Calculated results with some random noise added

Compound, Symmetry, System, Method, Transition level above valence band (+2/+1) [eV]
rhombohedral LaAlO3, R-3c, Mg on Al's site next to interstitial H, approximate HSE, -0.23